Estimated by a model fitted to DFT

Ag2F (01-11) (P-3m1) grown on YH2 (111) (Fm-3m) by surrogate r2SCAN+rVV10 → ideal work of separation 2.51 J/m2
Tm (10-10) (P63/mmc) grown on Sr3GeO (010) (Pnma) by surrogate r2SCAN+rVV10 (remark: this method failed a lab check: work of separation) → ideal work of separation 1.66 J/m2